Surrogate-model predictions for real and hypothetical materials (not calculations)

When Pnma BaCu2S2(100) on Amm2 BaTiO3(010) is calculated with ML-r2SCAN+rVV10 (remark: this method failed a lab check), the ideal work of separation is 1.08 J/m².
We ran ML-RPBE on the (10-10) surface of V4GaGeC2 in P-6m2 and found that its adsorption energy of atomic carbon at the GGA-RPBE level is 2.24 eV.